Learned estimates of DFT results for possibly hypothetical materials (not simulated directly):

1. Ti₆InGa in P6̄m2: ML-DFT (r2SCAN) bulk modulus 115 GPa
2. Ba2RhH5 in I4mm: ML-DFT (r2SCAN) bulk modulus 39.4 GPa